1. Nd9Ga5Fe5Sb6S35 [P6_3]: ML-r2SCAN meta-GGA hole effective mass 13.8 mₑ
2. Hf2ZrTi6Zn3N6 [P2]: ML-r2SCAN meta-GGA predicted band gap 0.00 eV
3. Ba2NiPdN(111) surface [P4/mmm]: ML-DFT (PBEsol) electron work function 2.53 eV
4. LiNiNbO4 [P4_122], T/K = 300: ML-r²SCAN+U phonon thermal conductivity of the isotopically pure crystal 7.6 W/m-K
5. Cu2CdSnSe2S2 [C2], Cd-site Ag: ML-r²SCAN with HSE06 band edges (remark: further charges may be stable) charge-state transition level (0/-) referenced to the VBM 0.03 eV
6. SrCaIn3N4 [F-43m]: ML-r2SCAN meta-GGA bulk modulus B 101 GPa
7. LiNi3GaO5 [Cm]: ML-r²SCAN+U enthalpy of formation -1.61 eV atom⁻¹
8. VAs2SBr7O5 [P-1]: ML-r²SCAN+rVV10 electron band mass 17.4 mₑ
9. zinc(0001)/rock salt-structured lithium fluoride (001) stack: ML-r²SCAN+rVV10 (remark: this method failed a lab check) work of separation 0.28 J/m²
10. nickel monosilicide on AlGaN2(10-10): ML-r²SCAN with HSE06 band edges (remark: this method failed a lab check) Schottky barrier to the conduction band 1.60 eV
11. Ca5(PO4)3F [P-1]: ML-r2SCAN meta-GGA hole effective mass 13.1 mₑ
12. Ho2O2(SO4) [C2/c]: ML-r2SCAN meta-GGA (remark: without LO-TO splitting) maximum zone-center phonon frequency (no LO-TO splitting) 1196 1/cm
13. Ag7Zn3Ga2 [Fmmm]: ML-r2SCAN meta-GGA enthalpy of formation 0.01 eV atom⁻¹
14. WSeS [P-3m1], Se-site F: ML-HSE06 hybrid DFT (remark: further charges may be stable) charge-state transition level (+/0) referenced to the VBM 0.59 eV
15. Ti2CdN [P6_3/mmc]: ML-r2SCAN meta-GGA bulk modulus B 145 GPa
16. NbTl4As3Pb4O20 [Fmm2]: ML-HSE06 hybrid DFT high-frequency dielectric constant 4.47